Estimated by a model fitted to DFT

4H-CSi, complex formed by a substitutional tin impurity at the carbon site and a substitutional vanadium impurity at the silicon site by ML-predicted HSE06 hybrid DFT (remark: shallow levels aren't counted) => acceptor ionization energy (−1/0) 2.21 eV
ferroelectric orthorhombic HfO2, Hf vacancy immediately neighbouring W occupying one Hf site by ML-estimated HSE06 (remark: shallow levels aren't counted) => position of the -2/-3 level above the VBM 3.92 eV
wurtzite GaN, nearest-neighbor pair of a tellurium atom occupying a nitrogen site and gallium on the nitrogen site by ML-estimated HSE06 (remark: shallow levels aren't counted) => +5/+3 charge-state transition energy above the VBM 0.27 eV
SiGe, ordered as zinc blende (the real alloy is random), Na substituting for Ge paired with interstitial Be by estimated HSE06 (remark: shallow levels aren't counted) => 0/-1 thermodynamic level (from VBM) 0.72 eV